Estimated by a model fitted to DFT

estimated HSE06 predicts that N-site Se with an adjacent N vacancy carrying total charge +2 in cubic BN has an activation energy for migration of 7.62 eV. ML-predicted r2SCAN gives interstitial W atoms in charge state +2 in ZnS in F-43m (zinc-blende) a migration barrier of 1.16 eV. surrogate r2SCAN predicts that vacancy-mediated Sr_Ga (V_Ga partner) in charge state -4 in zinc-blende GaP has an energy barrier for diffusion (excluding formation) of 2.4 eV. ML-estimated r2SCAN gives Re on the Zn site paired with a Zn vacancy carrying total charge +3 in ZnTe in F-43m (zinc-blende) an activation energy for migration of 1.94 eV. surrogate r2SCAN gives Cr_int in charge state +1 in Al2O3 in C2/m (θ-phase) a migration energy of 0.4 eV. ML-estimated HSE06 predicts that the +3 state of the interstitial Br atom in Sc2O3 (bixbyite) has a migration enthalpy of 1.87 eV. ML-r2SCAN gives diffusing Sn interstitials with charge +1 in WSe2 (bulk 2H) a migration barrier of 1.37 eV. estimated HSE06 predicts that the interstitial Sb atom in charge state +5 in YOF (rhombohedral) has a long-range migration barrier of 2.99 eV. surrogate r2SCAN gives Mn_int^+1 in crystalline InGaZnO4, with Ga and Zn ordered in rows a hopping barrier for long-range diffusion of 0.58 eV. ML-estimated r2SCAN gives diffusing C interstitials, q = +2 in Y3Al5O12 in Ia-3d (garnet) a kinetic barrier to long-range diffusion of 1.26 eV. ML-estimated r2SCAN predicts that C_W + V_W complex in W (bcc) has a long-range migration barrier of 1.87 eV. estimated r2SCAN gives Zr_i, q = +1 in ZnSe (zinc-blende) a migration energy of 1.44 eV. surrogate r2SCAN predicts that interstitial Nb in the +3 charge state in rutile SnO2 has an activation energy for migration of 1.46 eV. ML-r2SCAN predicts that mobile interstitial P, q = +1 in wurtzite AlN has an activation energy for migration of 1.34 eV. ML-HSE06 predicts that interstitial B atoms in the -1 charge state in Y2O3 in Ia-3 (bixbyite) has a diffusion barrier of 1.79 eV. ML-estimated r2SCAN predicts that Ti migration by the interstitial mechanism in C in Fd-3m (diamond-cubic, charge +4) has a migration barrier of 2.21 eV.